Cs3SbP3 (C2/c), (110) surface by ML-r²SCAN+rVV10 → ionization potential 2.4 eV
calcium vanadium oxide CaV2O6 (P-31m, #162), (10-11) surface by ML-r²SCAN+rVV10 → ionization potential 7.4 eV
Cd5Sb2I4 (C222), (010) surface by ML-r²SCAN+rVV10 → ionization potential 5.5 eV
SiCBr3F3 (C2/m, #12), (11-1) surface by ML-r2SCAN → ionization potential 7.6 eV
VSn2La12KO24 (R3, #146), (01-12) surface by ML-r²SCAN+rVV10 → ionization potential 2.6 eV
lithium strontium telluride Li6SrTe4 (P6_3mc, #186), (10-10) surface by ML-r2SCAN → ionization potential 4.7 eV
cesium iron fluoride Cs3FeF6 (R-3, #148), (21-34) surface by ML-r2SCAN → ionization potential 4.8 eV
La3AuSnS7 (P63), (10-10) surface by ML-r2SCAN → ionization potential 5.8 eV
HgSb (Pbca), (010) surface by ML-r²SCAN+rVV10 → ionization potential 4.6 eV
tantalum platinum aluminum antimonide Ta3Pt4Al2Sb3 (P-43m, #215), (100) surface by ML-r²SCAN+rVV10 → ionization potential 4.4 eV
calcium tantalum oxide Ca2Ta2O7 (P2_1, #4), (011) surface by ML-r2SCAN → ionization potential 6.1 eV
Zn14Ti7Ba3TeO34 (C2, #5), (30-1) surface by ML-r²SCAN+U → ionization potential 6.1 eV